Rough figures, taken from calculations and perturbed at random

Q: What does approximate HSE give for Sc on the Si site next to an interstitial O atom in 4H-silicon carbide?
A: The trap depth E_c − E_t (3−/−) is 0.22 eV.

Q: What does approximate HSE give for Mn on the Ga site next to a vacant N site in gallium nitride?
A: The trap depth E_c − E_t (+/2+) is 2.59 eV.